Within ML-r2SCAN, triclinic Ta3Nb3In2O18 [#1] is found to have an electron band mass of 1.86 m0. the monoclinic Gd2OS2 (001) surface [#9] was studied in ML-r2SCAN, where its γ_surf equals 0.77 J m⁻². the tetragonal La5Mg3 (113) surface [#123] was studied in ML-r2SCAN, where its work function φ equals 3.06 eV. Within ML-r2SCAN, cubic Al7Co22Si28Ni3 [#221] is found to have an estimated band gap of 0.00 eV. Within ML-r2SCAN+rVV10, monoclinic C8H2CdCl2O4 [#14] is found to have an electron band mass of 5.5 m0. Within ML-r2SCAN+rVV10 with HSE06 band edges, 1L MoSSe (S side down) on a Pb(100) electrode (remark: this method failed a lab check) is found to have an electron injection barrier of 0.27 eV. amorphous Se52Al48 oxide was studied in ML-r2SCAN (remark: a learned potential made the glass), where its estimated energy gap including band tails equals 3.36 eV. a Zn0.1875Mg0.8125Te/Hg0.0625Cd0.9375Te heterostructure (substrate: InSb(110)) was studied in ML-HSE06 + SOC (remark: this method failed a lab check), where its barrier height for electrons going from Zn0.1875Mg0.8125Te to Hg0.0625Cd0.9375Te equals -0.82 eV. amorphous Sb20Ge26Si23Te31 was studied in ML-r2SCAN with HSE06's shift (remark: a learned potential made the glass; this method failed a lab check), where its estimated optical band gap Eg from the Tauc plot equals 0.48 eV. Within ML-r2SCAN, a neutral Ru monovacancy in tetragonal LaRuGeN [#129] (ruthenium chemical potential at its upper limit) is found to have an E_form of 1.04 eV. NbO2F [C2/c] was studied in ML-r2SCAN, where its ε_inf equals 4.36. Within ML-r2SCAN+rVV10 with HSE06 band edges, tetragonal AgInTe2(001) covered by tetragonal ZnSnSb2(101) is found to have a barrier height for holes going from ZnSnSb2 to AgInTe2 of 0.39 eV. Interstitial Ba in monoclinic KBaBi3O7 [#11] was studied in ML-HSE06 (remark: further charges may be stable), where its (+/0) donor level above the valence band equals 1.27 eV. Within ML-HSE06, monoclinic Sr2Cu2HfS5 [#12] is found to have an estimated band gap of 1.02 eV. amorphous Ta70Si19Mg11 oxynitride with 40% N was studied in ML-r2SCAN (remark: a learned potential made the glass), where its formation energy equals -2.10 eV per atom. amorphous Fe70P26W4 was studied in ML-r2SCAN (remark: a learned potential made the glass), where its formation energy equals -0.13 eV per atom. A Na monovacancy in rhombohedral NaZn4P3 [#166] was studied in ML-r2SCAN with HSE06 band edges (remark: further charges may be stable), where its (+/0) donor level above the valence band equals 0.01 eV. A Na monovacancy in triclinic Rb5Na3Mo4O16 [#1] was studied in ML-r2SCAN with HSE06 band edges (remark: further charges may be stable), where its (0/-) acceptor level above the valence band equals 1.72 eV. P42/mnm RuO2(100) on Pm-3m SrTiO3(100) was studied in ML-r2SCAN+rVV10 (remark: this method failed a lab check), where its W_sep equals 1.41 J m⁻². SrBeS2 [I-42d] (temperature: 300) was studied in ML-r2SCAN+rVV10, where its average LTC at 300 K excluding isotope scattering, from r2SCAN Boltzmann transport calculations equals 2.84 W/mK. Within ML-GW (G0W0 from r2SCAN), tetragonal YbBi2O4Br [#123] is found to have an estimated band gap of 2.72 eV. In0.4375Ga0.5625P/In0.75Al0.25P on GaAs(001) was studied in ML-HSE06 + SOC (remark: this method failed a lab check), where its barrier height for holes going from In0.4375Ga0.5625P to In0.75Al0.25P equals 0.04 eV. Within ML-r2SCAN+rVV10, rhombohedral antimony telluride (Sb2Te3) [#166] is found to have an elastic shear modulus of 20.7 GPa. Within ML-r2SCAN, amorphous Al60Si30La10 oxide (remark: a learned potential made the glass) is found to have a formation energy of -3.13 eV per atom.